Calculated results with some random noise added

approximate DFT-HSE06 gives vacancy-assisted diffusion of substitutional sulfur on silicon sites in 4H-SiC (space group P63mc, no. 186) (charge state -2) a migration energy barrier Em parallel to the (0 0 1) plane of 4.43 eV.

approximate DFT-r2SCAN gives In migration by the interstitial mechanism in Cu2O (space group Pn-3m) (cuprite, charge +1) an Em (3D) of 0.31 eV.